Surrogate-model predictions

compound  space group  system  functional  remark  result
wurtzite AlN  P6₃mc  Si replacing N adjacent to B replacing Al  estimated HSE06  shallow levels aren't counted  (0/−) level's depth below the conduction band minimum 2.85 eV
monoclinic HfO₂  P2₁/c  Sr replacing Hf adjacent to Ba replacing Hf  estimated HSE06  shallow levels aren't counted  (2−/4−) level's depth below the conduction band minimum 3.42 eV